Rough figures, taken from calculations and perturbed at random.

For interstitial hafnium diffusion in zinc-blende BN (charge state +2), the approximate hybrid DFT (HSE06) 3D migration barrier is 4.20 eV.
Within the approximate hybrid DFT (HSE06) approximation, the ΔEm for migration in the (0 0 1) plane for interstitial bromine diffusion in bulk 2H-MoS2 (charge state +1) (remark: The test that the top is a first-order saddle didn't settle) takes the value about 0.1 eV.
With approximate DFT (r2SCAN), the energy barrier for migration along [1 0 1] for interstitial tantalum diffusion in monoclinic HfO2 (charge state +2, unpaired electrons: 1) is about 2.24 eV.
The 3D migration barrier for interstitial zirconium diffusion in rock-salt MgO (charge state +4) (remark: 1 of the search's elastic bands or relaxations gave no result, which could hide a lower path; r2SCAN's barrier changed by -0.43 eV from the smaller supercell to the larger, so it may not be converged in the cell's size), according to approximate DFT (r2SCAN), is about 3.5 eV.
At the approximate DFT (r2SCAN) level, the ΔEm for migration in the (1 0 0) plane for vacancy-mediated fluorine diffusion on the oxygen sublattice in monoclinic HfO2 (charge state +3) (remark: The guest and the vacancy have formal charges of one sign, so they may repel, and be kept together only by the definition) is 0.6 eV.
With exchange and correlation described by approximate DFT (r2SCAN), the 3D migration barrier for interstitial hydrogen diffusion in zinc-blende GaP (charge state -1) is 1.13 eV.
Our approximate DFT (r2SCAN) estimate of the 3D migration barrier for vacancy-mediated zinc diffusion on the platinum sublattice in fcc Pt is 1.25 eV.
Based on approximate DFT (r2SCAN), the 3D migration barrier for Mn migration by the vacancy mechanism in Mo (Im-3m, bcc, on Mo's site, paired with a vacancy of Mo) is estimated at 1.07 eV.
